Surrogate-model predictions

- germanium, 1NN complex of interstitial Na with the V_Ge defect: surrogate HSE06 (remark: shallow levels aren't counted) E(-2/-3) − E_VBM 0.46 eV
- wurtzite AlN (P63mc), Li on Al's site next to Mn on Al's site: surrogate HSE06 energy released by the reaction Li_Al(-2) + Mn_Al(-1) → Li_Al–Mn_Al(-3) -1.06 eV
- 2H-WS2 (P63/mmc), interstitial H paired with an extra, interstitial Mn atom: ML-HSE06 binding energy with pair and constituents neutral 1.76 eV
- SiC (P63mc), Zn hopping via vacancies, 4H, on Si's site, paired with a vacancy of Si, charge +2: ML-predicted r2SCAN activation energy for migration 4.26 eV